Estimates for ideal, clean interfaces

surrogate r2SCAN+rVV10 gives Pnma Pt3Ge2(100) on R3m KNO3(11-20) (remark: this method failed a lab check: work of separation) a work of separation per unit area of 0.5 J/m^2.
surrogate r2SCAN+rVV10 predicts that CuZn(110)/V-terminated SrVO₃(001) (remark: this method has passed no lab check, and failed one on pairs that react) has an interface separation energy of 1.1 J/m^2.